Machine-learning estimates, not calculations

Q: What does ML-estimated HSE06 give for Lu on Hf's site next to N on O's site in polar orthorhombic HfO2?
A: The binding energy of the complex formed via Lu_Hf(-1) + N_O(+5) → Lu_Hf–N_O(+4) is 1.09 eV.

Task: estimate the ML-estimated HSE06 result for Se on the C sublattice with N at a site normally held by Si as its nearest neighbour in 4H-SiC (P63mc).
Answer: defect-pair binding energy for N_Si(0) + Se_C(+2) → N_Si–Se_C(+2) 1.24 eV